At the ML-r2SCAN meta-GGA level, Cs₃PO₃F₂ (space group Fmm2) (T/K = 300) shows an isotopically pure lattice thermal conductivity of 0.54 W/(m K).

According to ML-r2SCAN+rVV10, GaGeSe (space group P-3m1) has a mean lattice thermal conductivity with one isotope of each element at 300 K by the Boltzmann equation in r2SCAN of 17.4 W/(m K).

At the ML-r2SCAN meta-GGA level, KNbOCl4 (space group Pnnm) (at 300 K) shows an isotopically pure lattice thermal conductivity of 0.79 W/(m K).

According to ML-r2SCAN+rVV10, C7H3OClF2 (space group P2/c) (at 300 K) has an isotopically pure lattice thermal conductivity of 1.66 W/(m K).

According to ML-r2SCAN meta-GGA, BeFe2O4 (space group R-3) (temperature: 300) has a mean lattice thermal conductivity with one isotope of each element at 300 K by the Boltzmann equation in r2SCAN of 13.6 W/(m K).

At the ML-r2SCAN+rVV10 level, ordered Y₂In₁.₅Ga₇.₅Cu₉Te₈S₁₂ (space group Fdd2) shows a mean lattice thermal conductivity with one isotope of each element at 300 K by the Boltzmann equation in r2SCAN of 2.00 W/(m K).

According to ML-r2SCAN+rVV10, Cs₂TlBiSe₃ (space group P-1) (T/K = 300) has an isotopically pure lattice thermal conductivity of 0.266 W/(m K).

According to ML-r2SCAN meta-GGA, AgMg₂PS₄ (space group I-42m) (T/K = 300) has an isotopically pure lattice thermal conductivity of 1.84 W/(m K).

At the ML-r2SCAN meta-GGA level, TlH2PO4 (space group P21/c) shows a mean lattice thermal conductivity with one isotope of each element at 300 K by the Boltzmann equation in r2SCAN of 0.72 W/(m K).

At the ML-r2SCAN meta-GGA level, zirconium nickel tin (space group F-43m) shows a mean lattice thermal conductivity with one isotope of each element at 300 K by the Boltzmann equation in r2SCAN of 19.3 W/(m K).

At the ML-r2SCAN+rVV10 level, AlSiS (space group R-3m) (at 300 K) shows an isotopically pure lattice thermal conductivity of 31.1 W/(m K).

According to ML-r2SCAN+rVV10, Ba2ThCd2Sb4 (space group P-1) (temperature: 300) has a mean lattice thermal conductivity with one isotope of each element at 300 K by the Boltzmann equation in r2SCAN of 1.25 W/(m K).